Estimated by a model fitted to DFT

Formula & Functional & Remark & W_sep [J/m2] \\
\hline
TaN(100) (Fm-3m)/LaZn5(11-21) (P6/mmm) junction & ML-r2SCAN+rVV10 & - & 1.78 \\
Fd-3m LaRu2(110) on P63/mmc Mg(0001) & ML-r2SCAN+rVV10 & - & 2.38 \\
Ni(111) (Fm-3m)/Cu6Sn5(110) (C2/c) junction & ML-r2SCAN+rVV10 & - & 2.84 \\
LaRu2(110) (Fd-3m)/ScB12(110) (Fm-3m) junction & ML-r2SCAN+rVV10 & - & 5.07 \\
Co(0001) on NaF(001) (rock salt structure) & ML-r2SCAN+rVV10 & this method failed a lab check: a work of adhesion's change between two substrates & 0.38 \\
PdHg(101) (P4/mmm)/BiO2(100) (C2/c) junction & ML-r2SCAN+rVV10 & this method failed a lab check: work of separation & 0.81 \\
ZrC(100) (Fm-3m)/V2C(111) (Pbcn) junction & ML-r2SCAN+rVV10 & - & 3.21 \\
ErSb(100) (Fm-3m)/MoGe2(100) (Pnma) junction & ML-r2SCAN+rVV10 & - & 1.51 \\
IrO2(110) covered by Co(0001) & ML-r2SCAN+rVV10 & this method has passed no lab check, and failed one on pairs that react & 2.96 \\
Nb3Al2C(100) (P4_132)/K2PtCl6(100) (Fm-3m) junction & ML-r2SCAN+rVV10 & this method failed a lab check: work of separation & 1.65 \\
ScS(100) (Fm-3m)/KTbS2(10-11) (R-3m) junction & ML-r2SCAN+rVV10 & this method failed a lab check: work of separation & 0.53 \\
Ti(0001) on Mo-ended SrMoO3(001) (cubic perovskite structure) & ML-r2SCAN+rVV10 & this method has passed no lab check, and failed one on pairs that react & 4.1 \\
HfSi(210) covered by La(111) & ML-r2SCAN+rVV10 & this method has passed no lab check, and failed one on pairs that react & 2.39 \\
Hf3AlN(021) (Cmcm)/SmRh(110) (Pm-3m) junction & ML-r2SCAN+rVV10 & - & 3.14 \\
P63/mmc Re(10-10) on R-3m NaInSe2(10-11) & ML-r2SCAN+rVV10 & this method failed a lab check: work of separation & 1.97 \\
Nb3B4(001) (Immm)/Lu2Si2O7(010) (C2/m) junction & ML-r2SCAN+rVV10 & this method failed a lab check: work of separation & 1.83 \\
Ir2P(111) (Fm-3m)/Ge(111) (Fd-3m) junction & ML-r2SCAN+rVV10 & this method failed a lab check: work of separation & 3.13 \\
LaScO3(001) covered by Pt3Sn(111) & ML-r2SCAN+rVV10 & this method failed a lab check: a work of adhesion's change between two substrates & 1.26 \\
Hf5Te4(110) (I4/m)/Ir2P(100) (Fm-3m) junction & ML-r2SCAN+rVV10 & - & 2.91 \\
La2O3(0001) (P-3m1)/Si3N4(11-20) (P6_3/m) junction & ML-r2SCAN+rVV10 & - & 1.85 \\
ZrRh3(110) (Pm-3m)/TiRu(110) (Pm-3m) junction & ML-r2SCAN+rVV10 & - & 4.9 \\
C49-type TiSi2(010) covered by Pb(111) & ML-r2SCAN+rVV10 & this method has passed no lab check, and failed one on pairs that react & 1.34 \\
Sr(001) on NaCl(110) (rock salt structure) & ML-r2SCAN+rVV10 & this method failed a lab check: a work of adhesion's change between two substrates & 0.44 \\
C2/m CoGe(100) on I4/mcm Cr5B3(101) & ML-r2SCAN+rVV10 & - & 4.28 \\
P4/mmm TiAl(101) on Fd-3m ZnCr2O4(111) & ML-r2SCAN+rVV10 & this method failed a lab check: work of separation & 2.85 \\
C2/m Sr2Ru3O10(100) on Pnma Cr3C2(101) & ML-r2SCAN+rVV10 & - & 3.03 \\
BaNb7O9(001) (P4/mmm)/Y2C3(100) (I-43d) junction & ML-r2SCAN+rVV10 & - & 1.77 \\
P41212 MgAs4(100) on Fm-3m Rb2Se(110) & ML-r2SCAN+rVV10 & - & 0.73 \\
MgO(100) (Fm-3m)/InVO4(011) (Cmcm) junction & ML-r2SCAN+rVV10 & - & 0.63 \\
Cu3NbS4(100) (P-43m)/TlInS2(10-10) (P6_3/mmc) junction & ML-r2SCAN+rVV10 & - & 0.71 \\
Mo3Al2C(110) (P4_132)/Rb2ZnCl4(001) (Pnma) junction & ML-r2SCAN+rVV10 & this method failed a lab check: work of separation & 0.71 \\
ZrSi(010) (Cmcm)/C(100) (Fd-3m) junction & ML-r2SCAN+rVV10 & this method failed a lab check: work of separation & 4.92 \\